Machine-learning estimates, not calculations

ML-HSE06 run on InGaZnO4 in P2/m, No. 10, La incorporated on the Zn sublattice complexed with Al incorporated on the Zn sublattice, an ordered alloy finished: pairing energy ((Al_Zn-La_Zn)²⁺ from Al_Zn⁺ + La_Zn⁺, isolated defects minus complex) = -0.22 eV
surrogate HSE06 run on β-Si3N4, Sn incorporated on the Si sublattice complexed with Cd incorporated on the Si sublattice finished: pairing energy (Fermi energy at the valence band edge, isolated defects minus complex) = 0.16 eV
ML-estimated HSE06 run on ordered Hf0.5Zr0.5O2 in Pc, No. 7, vacant Zr site complexed with W incorporated on the Hf sublattice, an ordered alloy finished: pairing energy (Fermi level at the host's own trapped hole's level, isolated defects minus complex) = 0.22 eV
estimated HSE06 run on β-Ga2O3 in C2/m, No. 12, interstitial C complexed with Ti incorporated on the Ga sublattice finished: pairing energy ((Ti_Ga-C_i)³⁺ from Ti_Ga⁺ + C_i²⁺, isolated defects minus complex) = -0.78 eV
ML-estimated HSE06 run on monoclinic ZrO2, interstitial Li complexed with Ge incorporated on the Zr sublattice finished: pairing energy (neutral defects, isolated defects minus complex) = 1.79 eV
surrogate HSE06 run on HfSiO4 in I41/amd, C on O's site next to Sc on Si's site finished: pairing energy ((C_O-Sc_Si)³⁺ from C_O⁴⁺ + Sc_Si⁻, isolated defects minus complex) = 2.88 eV
surrogate HSE06 run on ferroelectric orthorhombic HfO2, La incorporated on the Hf sublattice complexed with F incorporated on the O sublattice finished: pairing energy ((F_O-La_Hf)²⁺ from F_O⁺ + La_Hf⁺, isolated defects minus complex) = 0.09 eV
ML-HSE06 run on MgO in Fm-3m, Nb on Mg's site next to a vacancy of Mg finished: pairing energy (neutral defects, isolated defects minus complex) = 9.21 eV
ML-predicted HSE06 run on zinc-blende GaSb in F-43m, Nb on Ga's site next to a vacancy of Ga finished: pairing energy (neutral defects, isolated defects minus complex) = 0.24 eV
ML-estimated HSE06 run on zinc-blende Si0.5Ge0.5 in F-43m, No. 216, interstitial Li complexed with P incorporated on the Si sublattice, an ordered alloy finished: pairing energy ((P_Si-Li_i)⁰ from P_Si⁺ + Li_i⁺ + 2 e⁻, isolated defects minus complex) = 0.15 eV
ML-estimated HSE06 run on cubic GaP, C incorporated on the P sublattice complexed with Be incorporated on the Ga sublattice finished: pairing energy ((Be_Ga-C_P)⁰ from Be_Ga⁻ + C_P⁻ + 2 h⁺, isolated defects minus complex) = -0.41 eV
ML-HSE06 run on hexagonal La2O3 in P-3m1, No. 164, interstitial Mn complexed with Ge incorporated on the La sublattice finished: pairing energy ((Ge_La-Mn_i)²⁻ from Ge_La⁻ + Mn_i⁻, isolated defects minus complex) = 1.32 eV